Properties predicted by machine learning for real and hypothetical materials (not simulated directly):

RbMg$_4$Sb$_3$ (space group P4/mmm) by ML-r2SCAN meta-GGA -> energy of formation -0.62 eV per atom
CoTi on amorphous ZrO2 with 2 O/nm² between them by ML-r2SCAN meta-GGA (remark: a learned potential made the glass; this method failed a lab check) -> effective work function 3.80 eV
amorphous Ge35Zn33Al32 oxide by ML-r2SCAN meta-GGA (remark: a learned potential made the glass) -> static dielectric constant 9.6
WO$_3$(001)–Cd(0001) interface by ML-r2SCAN+rVV10 with HSE06 band edges -> electron barrier 0.30 eV
monolayer WSSe (Se side down) on NbSe2 by ML-r2SCAN+rVV10 -> unrelaxed work of separation 0.32 J/m²
2L-RuOCl$_2$ by ML-r2SCAN+rVV10 (remark: this method failed a lab check) -> work of separation 0.270 J/m²
Sr$_2$Ni$_3$HfGa$_4$ (space group P-4m2) by ML-r2SCAN meta-GGA -> bulk modulus 79 GPa
InSiPSe (space group R3m), Mg replacing Se (Mg$_{\mathrm{Se}}$), in the growth that favours it most by ML-r2SCAN with HSE06 band edges (remark: further charges may be stable) -> formation energy with Fermi level in mid gap 2.36 eV